Surrogate-model predictions for real and hypothetical materials (not calculations):

We ran ML-DFT (r2SCAN) on the crystalline MgWC₂/a-HfO₂ interface (remark: a learned potential made the glass; this method failed a lab check) and found that its Φm,eff is 4.21 eV.

We ran ML-DFT (r2SCAN) on the Pb₃Y/a-ZrO₂ interface (remark: a learned potential made the glass; this method failed a lab check) and found that its Φm,eff is 3.67 eV.

When crystalline MoTaN2 on amorphous Al2O3 is calculated with ML-DFT (r2SCAN) (remark: a learned potential made the glass; this method failed a lab check), the Φm,eff is 4.86 eV.

When crystalline V3NbN4 on amorphous HfO2 is calculated with ML-DFT (r2SCAN) (remark: a learned potential made the glass; this method failed a lab check), the Φm,eff is 3.88 eV.

We ran ML-DFT (r2SCAN) on the crystalline TaGa/a-Al₂O₃ interface (remark: a learned potential made the glass; this method failed a lab check) and found that its Φm,eff is 4.08 eV.

When the crystalline TaTi/a-HfO₂ interface, with 4.5 interfacial O atoms per nm² is calculated with ML-DFT (r2SCAN) (remark: a learned potential made the glass; this method failed a lab check), the Φm,eff is 3.74 eV.

We ran ML-DFT (r2SCAN) on the WLa/a-HfSiO₄ interface (remark: a learned potential made the glass; this method failed a lab check) and found that its Φm,eff is 3.69 eV.

We ran ML-DFT (r2SCAN) on PdZr on amorphous Al2O3 with 7 O/nm² between them (remark: a learned potential made the glass; this method failed a lab check) and found that its Φm,eff is 4.13 eV.

We ran ML-DFT (r2SCAN) on the VRu/a-SiO₂ interface (remark: a learned potential made the glass; this method failed a lab check) and found that its Φm,eff is 4.14 eV.

We ran ML-DFT (r2SCAN) on the crystalline Zr₃AlC₄/a-HfO₂ interface, with 7 interfacial O atoms per nm² (remark: a learned potential made the glass; this method failed a lab check) and found that its Φm,eff is 3.95 eV.

When the largely disordered NbTl/a-HfO₂ interface, with 2 interfacial O atoms per nm² is calculated with ML-DFT (r2SCAN) (remark: a learned potential made the glass; this method failed a lab check), the Φm,eff is 4.12 eV.

We ran ML-DFT (r2SCAN) on the Re₃Ir/a-Al₂O₃ interface (remark: a learned potential made the glass; this method failed a lab check) and found that its Φm,eff is 4.50 eV.